Estimates for ideal, clean interfaces

P4/mmm FeNi(101) on Pm-3m Ti3InN(111) by ML-r²SCAN+rVV10 → work of interfacial separation 4 J m-2
monoclinic Ta₂O₅(111) covered by β-ZrMo₂O₈(111̄) by ML-r²SCAN+rVV10 → work of interfacial separation 1.22 J m-2
P-6m2 WC(10-10) on P21/m TiS3(10-1) by ML-r²SCAN+rVV10 (remark: this method failed a lab check: work of separation) → work of interfacial separation 1.08 J m-2
Ibam Ti6Ge5(010) on Pm-3m PdCu3(100) by ML-r²SCAN+rVV10 → work of interfacial separation 3.32 J m-2
rhombohedral RbPrSe₂(101̄1) covered by β-Co(111) by ML-r²SCAN+rVV10 (remark: this method failed a lab check: work of separation) → work of interfacial separation 0.96 J m-2
Cmcm NiB(111) on I4/mcm Ta2Si(112) by ML-r²SCAN+rVV10 → work of interfacial separation 4.16 J m-2
monoclinic LaTaO₄(100) covered by orthorhombic SrZrO₃(001) by ML-r²SCAN+rVV10 → work of interfacial separation 1.27 J m-2
cubic PbS(110) covered by tetragonal PbTiO₃(100) by ML-r²SCAN+rVV10 → work of interfacial separation 0.8 J m-2
hexagonal BaAg₅(101̄0) covered by tetragonal Hf₃Si₂(100) by ML-r²SCAN+rVV10 → work of interfacial separation 2.63 J m-2
orthorhombic ScAlO₃(001) covered by B2 TbZn(100) by ML-r²SCAN+rVV10 (remark: this method failed a lab check: work of separation) → work of interfacial separation 1.95 J m-2
cubic SrCl₂(110) covered by hexagonal YB₂(112̄0) by ML-r²SCAN+rVV10 (remark: this method failed a lab check: work of separation) → work of interfacial separation 0.8 J m-2
cubic SrO(100) covered by CuAu-I-type MnPt(110) by ML-r²SCAN+rVV10 (remark: this method failed a lab check: work of separation) → work of interfacial separation 1.08 J m-2